Surrogate-model predictions

Pm-3m Ti3AlC(100) on Fm-3m CaS(100) by ML-r2SCAN+rVV10 (remark: this method failed a lab check: work of separation) → work of separation W_sep 1.4 J/m2
CuPd (110) coating on ScPO4 (100) (zircon structure) by ML-r2SCAN+rVV10 (remark: this method failed a lab check: a work of adhesion's change between two substrates) → work of separation W_sep 0.8 J/m2
P63/mmc Co(10-11) on Im-3m Li(100) by ML-r2SCAN+rVV10 → work of separation W_sep 2.3 J/m2
HfIr3 (110) on NiSi2 (110) by ML-r2SCAN+rVV10 → work of separation W_sep 5 J/m2
Na2S (111) on SmSF (001) by ML-r2SCAN+rVV10 → work of separation W_sep 0.4 J/m2
LuMg (100) on TaP (103) by ML-r2SCAN+rVV10 → work of separation W_sep 3.1 J/m2
Pnma PdGe(101) on P63/mmc PdTe(10-10) by ML-r2SCAN+rVV10 → work of separation W_sep 1.3 J/m2
P4/mmm CoPt(100) on I41/amd ThCl4(101) by ML-r2SCAN+rVV10 (remark: this method failed a lab check: work of separation) → work of separation W_sep 1.1 J/m2